Surrogate-model predictions

At the ML-estimated r2SCAN+rVV10 level, R-3m PtCoO2(0001) on Pmc21 InGaN2(100) [wurtzite (11-20)] (remark: this method failed a lab check: work of separation) shows a W_sep of 3.56 J/m².

At the ML-estimated r2SCAN+rVV10 level, a film of Mn₂Au(001) on Ti₂GaN(0001) shows a W_sep of 3.79 J/m².

At the ML-estimated r2SCAN+rVV10 level, a film of PdAs₂(100) on CaUO₄(011̄2) (remark: this method failed a lab check: work of separation) shows a W_sep of 0.85 J/m².

At the ML-estimated r2SCAN+rVV10 level, a film of NdGaO₃(001) on NaCl(110) shows a W_sep of 1.03 J/m².

At the ML-estimated r2SCAN+rVV10 level, a film of TaP(001) on SrS(100) (remark: this method failed a lab check: work of separation) shows a W_sep of 1.35 J/m².

According to ML-estimated r2SCAN+rVV10, a film of NbGe₂(101̄0) on LiBr(100) (remark: this method failed a lab check: work of separation) has a W_sep of 0.59 J/m².

According to ML-estimated r2SCAN+rVV10, a film of LaH₂(111) on Pt₃Te₄(0001) has a W_sep of 1.95 J/m².

At the ML-estimated r2SCAN+rVV10 level, Pm-3m YbHg(110) on Fm-3m Rb2TeCl6(110) (remark: this method failed a lab check: work of separation) shows a W_sep of 1.75 J/m².